# Learned estimates of DFT results for possibly hypothetical materials (not first-principles results)

Calculations on orthorhombic C16H8F2N2Se2 [No. 38] with ML-r2SCAN+rVV10 yield a heat of formation of 0.0 eV/atom.
Calculations on tetragonal Cs4CdZnSn2 [No. 140] with ML-HSE06, on the structure from r2SCAN+D4 yield an ε∞ (HSE06) of 7.6.
With ML-r2SCAN+U, we obtain for the (010) surface of MgPO3 [Cmcm] (from the bulk band edges) an ionization potential (IP) of 7.1 eV.
With ML-r2SCAN+U, with HSE06's ε∞, we obtain for cubic FeSc3O6 [No. 206] a static dielectric constant κ of 18.
With ML-HSE06 with spin–orbit coupling, we obtain for In0.75Ga0.25P/In0.6875Ga0.3125As0.5625P0.4375 on InP(001) (remark: this method failed a lab check) a ΔEv (In0.75Ga0.25P relative to In0.6875Ga0.3125As0.5625P0.4375) of -0.2 eV.
Calculations on monoclinic CsTeLi [No. 11] with ML-r2SCAN+rVV10 yield a hole effective mass mh* of 1.2 m_0.
Calculations on tetragonal copper cobalt germanium sulfide [No. 121] with ML-DFT (r2SCAN) yield a hole effective mass mh* of 1.2 m_0.
Calculations on cubic Nb6SiSb [No. 200] with ML-DFT (r2SCAN) yield a heat of formation of -0.4 eV/atom.